Machine-learning estimates, not calculations

{"formula": "Pd3S(111)/RuO2(100)", "xc": "ML-predicted r2SCAN+rVV10", "work of separation [J/m²]": 1.8}
{"formula": "P6/mmm YB2(10-11) on P63/mmc NbSe2(0001)", "xc": "ML-predicted r2SCAN+rVV10", "work of separation [J/m²]": 1.78}
{"formula": "Pm-3n Nb3Pt(100) on Fm-3m HgPo(100)", "xc": "ML-predicted r2SCAN+rVV10", "work of separation [J/m²]": 2.61}
{"formula": "ScAl3(110)/PbS(100)", "xc": "ML-predicted r2SCAN+rVV10", "remark": "this method failed a lab check: work of separation", "work of separation [J/m²]": 1.47}
{"formula": "MnPS3(001)/CdBr2(0001)", "xc": "ML-predicted r2SCAN+rVV10", "work of separation [J/m²]": 0.19}
{"formula": "CdGeAs2(110)/BiInO3(100)", "xc": "ML-predicted r2SCAN+rVV10", "work of separation [J/m²]": 1.16}
{"formula": "Nb2GaC(0001)/PrHg(100)", "xc": "ML-predicted r2SCAN+rVV10", "work of separation [J/m²]": 3.06}
{"formula": "Co2B(110)/In(001)", "xc": "ML-predicted r2SCAN+rVV10", "work of separation [J/m²]": 3.12}
{"formula": "K2PtS2(011)/rhombohedral MoS2(0001)", "xc": "ML-predicted r2SCAN+rVV10", "work of separation [J/m²]": 0.34}
{"formula": "LaCuO3(10-14)/TiTc(110)", "xc": "ML-predicted r2SCAN+rVV10", "work of separation [J/m²]": 5.37}
{"formula": "La2BiO2(101)/NaInSe2(10-11)", "xc": "ML-predicted r2SCAN+rVV10", "remark": "this method failed a lab check: work of separation", "work of separation [J/m²]": 1.02}
{"formula": "Pb(111) deposited on bixbyite-type In2O3(110)", "xc": "ML-predicted r2SCAN+rVV10", "remark": "this method failed a lab check: a work of adhesion's change between two substrates", "work of separation [J/m²]": 1.08}
{"formula": "Bi3Se4(0001)/Re(0001)", "xc": "ML-predicted r2SCAN+rVV10", "work of separation [J/m²]": 2.35}
{"formula": "Zr2InN(0001)/Fe2B(101)", "xc": "ML-predicted r2SCAN+rVV10", "work of separation [J/m²]": 4.4}
{"formula": "InI(001)/MgSiN2(120)", "xc": "ML-predicted r2SCAN+rVV10", "work of separation [J/m²]": 1}
{"formula": "LaS(100)/AgAlSe2(101)", "xc": "ML-predicted r2SCAN+rVV10", "remark": "this method failed a lab check: work of separation", "work of separation [J/m²]": 1.03}